Estimates, from a fitted model

# ML-estimated atomic volume [Å³]; ML-estimated total thermal conductivity [W/mK]
Ca0.8Sr0.2F2, 13.98, 4.26
Tl<sub>0.57</sub>Cu<sub>4.43</sub>Ba<sub>2</sub>Ca<sub>3</sub>O<sub>11</sub>, 13.37, 2.00
Mg<sub>2</sub>Ca(BO<sub>3</sub>)<sub>2</sub>, 10.16, 4.50
NaGdP4O12 (P21), 12.80, 2.44
Rb<sub>2</sub>Na<sub>14</sub>Pr<sub>3</sub>S<sub>14</sub>, 24.8, 1.27
Nd2Fe2SiC, 17.65, 3.18
TaSe<sub>2.97</sub>S<sub>0.03</sub>, 21.7, 1.83
Y<sub>3</sub>CuGeS<sub>7</sub>, 20.2, 1.18
YbP<sub>4</sub>O<sub>8</sub>, 15.24, 3.50
BiKI₂Se₆, 31.4, 0.482
NiSn<sub>4</sub>H<sub>6</sub>O<sub>6</sub>, 13.15, 1.81
Ni<sub>7</sub>Nb<sub>6</sub>, 14.04, 14.2
SrTm<sub>10</sub>Se<sub>6</sub>O<sub>10</sub>, 17.26, 3.59
monoclinic KLaH<sub>2</sub>Mo<sub>2</sub>O<sub>9</sub> (P2<sub>1</sub>/c, monoclinic), 14.20, 1.60
CsAg<sub>2</sub>Se<sub>6</sub>Bi<sub>3</sub>, 28.5, 0.365
GdCdP, 22.4, 2.11
Ga<sub>3</sub>Ag<sub>5</sub>, 16.79, 50.0
DyBe<sub>2</sub>Y<sub>5</sub>O<sub>11</sub>, 13.07, 3.11
CaV3BAs2O15, 12.93, 2.57
WN<sub>0.9702</sub>Sb<sub>0.0098</sub>, 10.23, 34.0
KTiAsSe<sub>5</sub>, 26.9, 0.77
CdGdF<sub>6</sub>, 13.68, 3.03
K<sub>3</sub>Cd<sub>2</sub>SnP<sub>5</sub>Ge, 26.2, 1.23
orthorhombic Pd<sub>3</sub>Te (Pmmn, orthorhombic), 16.53, 10.7